Estimated by a model fitted to DFT

{"compound": "P63/mmc Mg(10-10) on I-42m V3S(110)", "method": "estimated r2SCAN+rVV10", "work of separation [J/m²]": 1.88}
{"compound": "Fm-3m Ir(100)/P6/mmm ScB2(11-20) interface", "method": "estimated r2SCAN+rVV10", "work of separation [J/m²]": 5.44}
{"compound": "Pnnm OsP2(010)/I-42d MgSiAs2(100) interface", "method": "estimated r2SCAN+rVV10", "work of separation [J/m²]": 1.77}
{"compound": "Ca(111) coating on scheelite-type CaWO4(001)", "method": "estimated r2SCAN+rVV10", "remark": "this method failed a lab check: a work of adhesion's change between two substrates", "work of separation [J/m²]": 1.27}
{"compound": "Fm-3m Li2O(111) on Fm-3m K2Te(110)", "method": "estimated r2SCAN+rVV10", "work of separation [J/m²]": 0.28}
{"compound": "R-3m NaN3(01-12)/Cmme Pb2OClF(010) interface", "method": "estimated r2SCAN+rVV10", "work of separation [J/m²]": 0.27}
{"compound": "Cmcm TaB(001)/C2/c Y2GeO5(20-1) interface", "method": "estimated r2SCAN+rVV10", "remark": "this method failed a lab check: work of separation", "work of separation [J/m²]": 2.01}
{"compound": "P4/nmm PrOCl(001) on Fm-3m LiF(100)", "method": "estimated r2SCAN+rVV10", "work of separation [J/m²]": 0.26}
{"compound": "P4/mmm TiAl(001)/F-43m AlP(110) interface", "method": "estimated r2SCAN+rVV10", "remark": "this method failed a lab check: work of separation", "work of separation [J/m²]": 3.21}
{"compound": "Pm-3m YbIn(100)/P6_3/mmc LaSeF(10-14) interface", "method": "estimated r2SCAN+rVV10", "remark": "this method failed a lab check: work of separation", "work of separation [J/m²]": 1.38}
{"compound": "P42/nmc HfO2(001) on I4/mmm Sr4P2O(001)", "method": "estimated r2SCAN+rVV10", "work of separation [J/m²]": 1.34}
{"compound": "Immm K2PtS2(011)/Fd-3m Ge(100) interface", "method": "estimated r2SCAN+rVV10", "work of separation [J/m²]": 0.45}